According to ML-r²SCAN+rVV10 with HSE06 band edges, Al(111) in contact with orthorhombic perovskite-type LaInO₃(100) has an n-SBH of 0.87 eV.
At the ML-r²SCAN+rVV10 with HSE06 band edges level, Cd(0001) in contact with orthorhombic perovskite-type LaInO₃(010) shows an n-SBH of 1.60 eV.
According to ML-r²SCAN+rVV10 with HSE06 band edges, Li(110) on MoO3(100) (molybdite structure) has an n-SBH of 0.36 eV.
According to ML-r²SCAN+rVV10 with HSE06 band edges, Ir(111) in contact with scheelite-type CaMoO₄(112) has an n-SBH of 1.18 eV.
At the ML-r²SCAN+rVV10 with HSE06 band edges level, In(101) in contact with rock salt-type KBr(001) shows an n-SBH of 2.29 eV.
At the ML-r²SCAN+rVV10 with HSE06 band edges level, Al(001) in contact with ilmenite-type ZnTiO₃(101̄4) shows an n-SBH of 0.83 eV.
According to ML-r²SCAN+rVV10 with HSE06 band edges, Os(0001) in contact with andalusite-type Al₂SiO₅(001) has an n-SBH of 3.91 eV.
At the ML-r²SCAN+rVV10 with HSE06 band edges level, TiN(001) in contact with scheelite-type PbWO₄(101) shows an n-SBH of 0.84 eV.
At the ML-r²SCAN+rVV10 with HSE06 band edges level, Ag(111) in contact with olivine-type Mg₂SiO₄(100) shows an n-SBH of 3.73 eV.
According to ML-r²SCAN+rVV10 with HSE06 band edges, Ti(0001) in contact with zircon-type HfSiO₄(101) has an n-SBH of 2.50 eV.
According to ML-r²SCAN+rVV10 with HSE06 band edges, Ta(110) in contact with rutile-type MgF₂(101) has an n-SBH of 2.82 eV.
According to ML-r²SCAN+rVV10 with HSE06 band edges, Cr(110) on SiC(11−20) (4H structure) has an n-SBH of 1.35 eV.
At the ML-r²SCAN+rVV10 with HSE06 band edges level, Ag(111) in contact with BaO-terminated cubic perovskite-type BaZrO₃(001) shows an n-SBH of 2.46 eV.
According to ML-r²SCAN+rVV10 with HSE06 band edges, TiAl(101) in contact with fluorite-type BaF₂(110) has an n-SBH of 2.37 eV.
According to ML-r²SCAN+rVV10 with HSE06 band edges, Pd(111) in contact with HfO₂(101) (tetragonal zirconia type) has an n-SBH of 3.03 eV.
At the ML-r²SCAN+rVV10 with HSE06 band edges level, TiN(001) in contact with orthorhombic perovskite-type LaInO₃(010) shows an n-SBH of 1.00 eV.
At the ML-r²SCAN+rVV10 with HSE06 band edges level, Zn(0001) in contact with La-terminated X1 oxyorthosilicate-type La₂SiO₅(010) shows an n-SBH of 2.29 eV.
According to ML-r²SCAN+rVV10 with HSE06 band edges, Ru(0001) in contact with rhombohedral trifluoride-type AlF₃(011̄2) has an n-SBH of 2.34 eV.
At the ML-r²SCAN+rVV10 with HSE06 band edges level, Bi(0001) in contact with wurtzite-type ZnO(101̄0) shows an n-SBH of 0.30 eV.
According to ML-r²SCAN+rVV10 with HSE06 band edges, Pt(001) in contact with orthorhombic perovskite-type YAlO₃(100) has an n-SBH of 4.04 eV.
According to ML-r²SCAN+rVV10 with HSE06 band edges, La(111) in contact with scheelite-type LiYF₄(112) has an n-SBH of 2.65 eV.
At the ML-r²SCAN+rVV10 with HSE06 band edges level, Cr(110) in contact with antifluorite-type Na₂O(110) shows an n-SBH of 0.09 eV.
At the ML-r²SCAN+rVV10 with HSE06 band edges level, Ir(001) in contact with rock salt-type NaCl(001) shows an n-SBH of 3.17 eV.
According to ML-r²SCAN+rVV10 with HSE06 band edges, Au(001) in contact with orthorhombic perovskite-type LaInO₃(001) has an n-SBH of 2.17 eV.